Estimated by a model fitted to DFT

[ML-estimated HSE06] SiC in F-43m, Cr_i in charge state 0, 3C: migration enthalpy = 3.27 eV